At the ML-r²SCAN level, a (20$\bar{1}$)-oriented surface of monoclinic YO$_{2}$ [C2/m] (from the bulk band edges) shows an ionization potential of 5.94 eV.

According to ML-r²SCAN, a (101)-oriented surface of chalcopyrite MgGeSb$_{2}$ (from the bulk band edges) has an ionization potential of 4.33 eV.

According to ML-HSE, a (110)-oriented C2CsO6Sc surface [C2/c, no. 15] (from the bulk band edges) has an ionization potential of 7.55 eV.

At the ML-HSE level, a ($\bar{1}$11)-oriented surface of triclinic ordered TaAl$_{0.5}$Ga$_{0.5}$O$_{4}$ [P1] (from the bulk band edges) shows an ionization potential of 8.87 eV.

According to ML-HSE, a (001)-oriented surface of monoclinic C$_{6}$H$_{3}$Li$_{2}$N$_{3}$O$_{7}$ [P2$_{1}$] (from the bulk band edges) has an ionization potential of 7.53 eV.

According to ML-HSE, a (10$\bar{1}$0)-oriented surface of hexagonal LaH$_{3}$ [P6$_{3}$/m] (from the bulk band edges) has an ionization potential of 4.13 eV.

At the ML-HSE level, a (041)-oriented surface of monoclinic RuGd$_{2}$O$_{6}$ [C2/c] (from the bulk band edges) shows an ionization potential of 6.91 eV.

According to ML-HSE, a (011)-oriented surface of orthorhombic Th$_{4}$S$_{7}$O [Pnma] (from the bulk band edges) has an ionization potential of 6.14 eV.